# Surrogate-model predictions for known or invented materials

| Crystal | Symmetry | Case | Theory | Result |
|---|---|---|---|---|
| SrAgGa6 | P4/mmm | (100) surface | an ML model of the study of adsorption in HSE06 (starting from r2SCAN's structures) | HSE06 adsorption energy of H -0.19 eV |
| Cu5TeS3 | R3m, no. 160 | (01-18) facet | an ML model of the study of adsorption in HSE06+D4 (starting from r2SCAN+rVV10's structures) | CO adsorption energy (HSE06+D4) -0.76 eV |
| Ir2Mo3Tc2O16 | C2/c, no. 15 | (010) facet | ML-DFT-r2SCAN | adsorption energy of OH calculated with the r²SCAN functional -0.51 eV |
| iridium oxide (IrO2) | Pnma, no. 62 | (001) facet | ML-RPBE | RPBE adsorption energy of H -1.08 eV |
| Mn6Cu2SiSn2Ge2 | I4mm | (110) surface | an ML model of the study of adsorption in HSE06+D4 (starting from r2SCAN's structures) | H2O adsorption energy (HSE06+D4) -0.55 eV |
| HfSiGe | Cmcm, no. 63 | (041) facet | ML-RPBE | RPBE adsorption energy of C 2.26 eV |
| ZrCo8Cr4Si3 | R-3m, no. 166 | (11-20) facet | an ML model of the study of adsorption in HSE06 (starting from r2SCAN's structures) | HSE06 adsorption energy of H -1.09 eV |
| ordered Zn0.2Cd0.8Te | I-4m2, no. 119 | (1110) facet | an ML model of the study of adsorption in HSE06 (starting from r2SCAN+rVV10's structures) | adsorption energy E_ads of CO calculated with the HSE06 hybrid functional -0.20 eV |